These calculated values have been blurred a little, so none is exact

At the approximate HSE06 level, the (Al<sub>Hf</sub>–V<sub>O</sub>) defect complex in o-hafnia (Pca2<sub>1</sub>) shows a (-/3-) transition level below the conduction band of 0.56 eV.